Calculated results with some random noise added

Within approximate HSE06, the H interstitial next to the H interstitial in TeZn is found to have a binding energy E_b for H_i′ + H_i^• → (H_i-H_i)^× (positive if bound) of 3.05 eV.
Ge at the Si position next to an O self-interstitial in alpha-quartz O2Si (P3_221, No. 154) was studied in approximate HSE06, where its binding energy E_b for Ge_Si^× + O_i^• → (Ge_Si-O_i)^• (positive if bound) equals 0.43 eV.
Within approximate HSE06, W at the Hf position next to the H interstitial in ordered Hf0.5Zr0.5O2 (Pc, No. 7) (an ordered alloy) is found to have a binding energy E_b for Fermi level at the host's own trapped hole's level (positive if bound) of -0.49 eV.
Hf at the Al position next to N at the O position in rhombohedral AlLaO3 was studied in approximate HSE06, where its binding energy E_b for neutral pair from neutral constituents (positive if bound) equals 3.63 eV.
Within approximate HSE06, Ca at the Al position next to Zn at the Al position in AlN is found to have a binding energy E_b for Ca_Al′ + Zn_Al′ → (Ca_Al-Zn_Al)′′ (positive if bound) of -0.36 eV.
Within approximate HSE06, a missing O atom next to a missing O atom in bromellite (BeO) is found to have a binding energy E_b for V_O^• + V_O^• → (V_O-V_O)^•• (positive if bound) of 0.31 eV.
Within approximate HSE06, antisite Si on the C sublattice next to Ti at the Si position in 4H-CSi (P6_3mc, No. 186) is found to have a binding energy E_b for Si_C^× + Ti_Si^× → (Si_C-Ti_Si)^× (positive if bound) of 0.41 eV.
Within approximate HSE06, Zn on Si's site next to Zn on Si's site in diamond cubic Si (Fd-3m) is found to have a binding energy E_b for neutral pair from neutral constituents (positive if bound) of 1.5 eV.
Zr at the Hf position next to an O self-interstitial in ferroelectric orthorhombic HfO2 was studied in approximate HSE06 (remark: the host may rearrange around Zr_Hf–O_i(+2); the host may rearrange around O_i(+2)), where its binding energy E_b for Zr_Hf^× + O_i^•• → (Zr_Hf-O_i)^•• (positive if bound) equals 0.17 eV.
Within approximate HSE06, C at the As position next to S at the As position in AsGa is found to have a binding energy E_b for C_As′ + S_As^• → (C_As-S_As)^× (positive if bound) of 0.13 eV.
Ag at the Zn position next to N at the O position in OZn was studied in approximate HSE06 (remark: the host may rearrange around N_O(+3)), where its binding energy E_b for Ag_Zn^× + N_O^••• → (Ag_Zn-N_O)^••• (positive if bound) equals 1.54 eV.
Ge at the Y position next to an O self-interstitial in cubic O3Y2 (Ia-3, No. 206) was studied in approximate HSE06 (remark: some electrons of Ge_Y(-3) may be the host's own), where its binding energy E_b for Fermi energy at the conduction band edge (positive if bound) equals -0.98 eV.
Antisite Si on the N sublattice next to the H interstitial in β-N4Si3 was studied in approximate HSE06, where its binding energy E_b for Fermi energy at mid-gap (positive if bound) equals 1.34 eV.
Within approximate HSE06, Fe at the Ga position next to the F interstitial in GaN (remark: Fe_Ga–F_i can rearrange into a lower defect; F_i can rearrange into a lower defect) is found to have a binding energy E_b for neutral pair from neutral constituents (positive if bound) of 0.42 eV.
Within approximate HSE06, C on O's site next to N on O's site in α-Al2O3 (R-3c) is found to have a binding energy E_b for C_O^× + N_O^× → (C_O-N_O)^× (positive if bound) of 2.5 eV.
C at the O position next to a Ga self-interstitial in monoclinic Ga2O3 was studied in approximate HSE06, where its binding energy E_b for neutral pair from neutral constituents (positive if bound) equals 3.3 eV.